Rough figures, taken from calculations and perturbed at random.

Note that the approximate r2SCAN (VASP, relaxed) ΔE_seg (bulk reference) for P for Si in plane 1 (site 3, with 4 Ti and 2 Si as neighbours) at a contact of amorphous Ti0.50Si0.50 on Si, sample 7 is -1.19 eV.
Using approximate r2SCAN (VASP, relaxed, k points: 3), we find that the ΔE_seg (bulk reference) for Ga for Si in plane 2 (site 3, with 2 Ge and 2 Si as neighbours) at a contact of amorphous Ti0.50(Si,Ge)0.50 on Si0.5Ge0.5, wide sample 6 is -0.05 eV.
The approximate r2SCAN (Ansatz, unrelaxed) functional places the ΔE_seg (bulk reference) for the Si/amorphous Co0.50Si0.50 interface (sample 1) with B in place of Si at site 2 of layer 1 (neighboring atoms: 3 Co and 4 Si) at about -0.7 eV.
For As for Si in the film (site 1, with 4 Ti and 1 Si as neighbours) at a contact of amorphous Ti0.50Si0.50 on Si, sample 1, we find the approximate r2SCAN (Ansatz, on VASP's structure, k points: 4) ΔE_seg (bulk reference) to be about -1.16 eV.
For a system consisting of the As-doped a-Ti0.50(Si,Ge)0.50/Si0.5Ge0.5 contact (sample 9, dopant on Ge site 3 in plane 5, with 3 Ge and 1 Si neighbors), the approximate r2SCAN (VASP, relaxed) ΔE_seg (bulk reference) is -0.39 eV.
Note that the approximate r2SCAN (VASP, relaxed, spin orbit: False) ΔE_seg (bulk reference) for In_Si at the a-Ni0.50Si0.50/Si contact (plane 4, site 4, 4 Si neighbours, sample 3) is about 0.08 eV.
